A fitted model's guesses for materials that may not exist.

ML-r2SCAN+U run on Mg2P2O7 (space group P21/c) finished: predicted band gap = 6.27 eV
ML-DFT-r2SCAN run on Rh4ZnY2P3 (space group P-4m2) finished: predicted band gap = 0.00 eV
ML-r2SCAN+rVV10 run on C26H30Cl2F2Ge4O2Co (space group P-1) finished: predicted band gap = 1.55 eV
ML-r2SCANh run on Sn3BiAg3Na9O16 (space group R3m) finished: predicted band gap = 0.69 eV